| Crystal | Space group | Functional | Energy of formation [eV/atom] |
|---|---|---|---|
| Nb₆IrSn | Pm3̄ | ML-r2SCAN | -0.30 |
| Mn₃RhN | Amm2 | ML-PBEsol | -0.22 |